Machine-learning estimates (not calculations).

TiO2 [P42/nmc], Nb on Ti's site by ML-HSE06 (remark: further charges may be stable) => (0/-) CTL above the VBM 4.14 eV
Be$_{2}$SiS$_{4}$ [Pnma], S$_{Si}$ by ML-r2SCAN with HSE06 band edges (remark: further charges may be stable) => (0/-) CTL above the VBM 2.27 eV
Cd$_{2}$GeSnP$_{4}$ [I-4], Li$_{Cd}$ by ML-HSE06 (remark: further charges may be stable) => (0/-) CTL above the VBM 0.01 eV
ditantalum pentoxide [C2/c], W$_{Ta}$ by ML-HSE06 (remark: further charges may be stable) => (0/-) CTL above the VBM 4.05 eV
zinc monosulfide [P6$_{3}$/mmc], Bi$_{S}$ by ML-HSE06 (remark: further charges may be stable) => (0/-) CTL above the VBM 1.18 eV
ZnO2 [P-3m1], Zn vacancy by ML-r2SCAN+rVV10 with HSE06 band edges (remark: further charges may be stable) => (0/-) CTL above the VBM 0.85 eV
Ra$_{2}$TeH$_{2}$ [I4/mmm], v$_{H}$ by ML-HSE06 (remark: further charges may be stable) => (0/-) CTL above the VBM 2.78 eV
SrCuAs [P6$_{3}$/mmc], H$_{i}$ by ML-HSE06 (remark: further charges may be stable) => (0/-) CTL above the VBM 0.00 eV
RhSnS [P2$_{1}$/c], v$_{Sn}$ by ML-HSE06 (remark: further charges may be stable) => (0/-) CTL above the VBM 0.22 eV
CaMg$_{3}$SiN$_{4}$ [I4$_{1}$/a], Al$_{Si}$ by ML-HSE06 (remark: further charges may be stable) => (0/-) CTL above the VBM 0.52 eV
rubidium indium selenide [I4/mcm], Sr$_{Rb}$ by ML-HSE06 (remark: further charges may be stable) => (0/-) CTL above the VBM 2.66 eV
indium orthotantalate [P2/c], Zn$_{In}$ by ML-DD-RSH-CAM (remark: further charges may be stable) => (0/-) CTL above the VBM 1.84 eV
Ag₁₀Te₄Se₁₃ [Cm], dysprosium at the silver position by ML-r2SCAN with HSE06 band edges (remark: further charges may be stable; 4f levels left out) => (0/-) CTL above the VBM 0.99 eV
YAgSnS$_{3}$ [C2/m], S$_{Y}$ by ML-r2SCAN with HSE06 band edges (remark: further charges may be stable) => (0/-) CTL above the VBM 0.09 eV
BiSF [P2$_{1}$/m], Pd$_{Bi}$ by ML-r2SCAN with HSE06 band edges (remark: further charges may be stable) => (0/-) CTL above the VBM 0.82 eV
Y$_{3}$AlO$_{6}$ [Cmc2$_{1}$], N$_{O}$ by ML-r2SCAN with HSE06 band edges (remark: further charges may be stable) => (0/-) CTL above the VBM 2.21 eV